# A fitted model's guesses for possibly hypothetical materials

When monoclinic Ge1 Li1 Rh1 Ti1 (space group C2/c) is calculated with ML-r2SCAN, the CBM effective mass is 1.62 m0.

When monoclinic Ba2 Br10 Cu2 Pb1 Rb2 (space group C2/m) is calculated with ML-r2SCAN+rVV10, the CBM effective mass is 0.65 m0.